About these data: all values are estimated by a machine-learned model of the named method and are neither calculated nor measured. Some random noise has been added.

System: the hafnium nitride (rock salt)/SiGe (110) heterointerface hosting interstitial O (remark: an idealized interface); functional: ML-DFT (r2SCAN); segregation energy (final minus initial energy as the dopant leaves the semiconductor interior for the best interface site): about -2.20 eV.
System: Zn substituting for Si at the buried interface of Ca$_5$Ge$_3$-covered SiGe (110) (remark: an idealized interface); functional: ML-DFT (r2SCAN); segregation energy (negative when the best interface site is more stable than a site inside the semiconductor): -1.35 eV.
ML-DFT (r2SCAN) | an interface between a-Zn$_{0.7}$Zr$_{0.3}$O$_{1.3}$ and silicon (001) containing one Fe atom in an interstitial position (remark: an idealized interface; a learned potential made the glass) | dopant segregation energy (best interface site relative to the semiconductor interior, negative if the interface is preferred) | about -0.7 eV
The energy of segregation (dopant at the optimal interface site minus dopant in the semiconductor) for the F_i defect placed at the antimony-on-SiGe (001) interface (remark: an idealized interface), according to ML-DFT (r2SCAN), is -0.9 eV.
The ML-DFT (r2SCAN) value of the segregation energy (final minus initial energy as the dopant leaves the semiconductor interior for the best interface site) for interstitial S where trivanadium silicide (A15) meets silicon (110) (remark: an idealized interface) is -2.2 eV.
The ML-DFT (r2SCAN) value of the best-site segregation energy (interface minus semiconductor interior) for the Zn_i defect at the buried interface of PtGa$_2$ (fluorite type)-covered silicon (111) (remark: an idealized interface) is -1.3 eV.
Here the interface segregation energy (lowest-energy interface site minus semiconductor bulk site) for the Fe interstitial at an interface site in the titanium nitride/silicon (110) stack (remark: an idealized interface) is given by ML-DFT (r2SCAN) as about -2.7 eV.
Modelling the La$_3$Se$_4$ (relaxed from COD 1537932)/germanium (001) interface with an interstitial Ta atom (remark: an idealized interface) with ML-DFT (r2SCAN), one finds that the interfacial segregation energy is -1.5 eV.
Within ML-DFT (r2SCAN), the dopant segregation energy for Te at a site normally held by Si at the interface that silicon (111) forms with Zr$_5$Ge$_3$ (Mn5Si3 type) (remark: an idealized interface) comes to about -2.3 eV.
Evaluating the bulk-to-interface transfer energy (dopant energy at the best interface site minus that in the semiconductor) for Mg on a host lattice site sitting between the nickel germanide (MnP type) film and the germanium (111) surface (remark: an idealized interface) with ML-DFT (r2SCAN) gives -1.8 eV.
With exchange and correlation described by ML-DFT (r2SCAN), the segregation energy (final minus initial energy as the dopant leaves the semiconductor interior for the best interface site) for Te on a host lattice site at the bismuth/silicon (111) interface (remark: an idealized interface) is -2.2 eV.
Applied to an extra Ta atom between lattice sites in the interfacial region of titanium aluminide/SiGe (110) (remark: an idealized interface), ML-DFT (r2SCAN) gives the interfacial segregation energy as -2.15 eV.
For one Zn atom in an interstitial position at the interface of silicon (111) with an overlayer of chromium monogermanide (remark: an idealized interface), ML-DFT (r2SCAN) gives the segregation energy (minimum dopant energy over interface sites minus its energy within the semiconductor) as -1.60 eV.
Within ML-DFT (r2SCAN), the bulk-to-interface transfer energy (dopant energy at the best interface site minus that in the semiconductor) for interstitial S located at the silicon (110)/Mo$_3$Ge (A15) boundary (remark: an idealized interface) comes to -1.52 eV.
Question: For Se on a host lattice site at the interface of SiGe (001) with an overlayer of Yb$_3$Si$_5$ (remark: an idealized interface), what is the bulk-to-interface segregation energy in ML-DFT (r2SCAN)? Answer: about -2.9 eV.
If ML-DFT (r2SCAN) is used for substitutional As on the Si site at the junction of hafnium monosilicide (FeB type) and SiGe (110) (remark: an idealized interface), the resulting segregation energy (dopant energy at the best interface site minus that inside the semiconductor) is -0.6 eV.
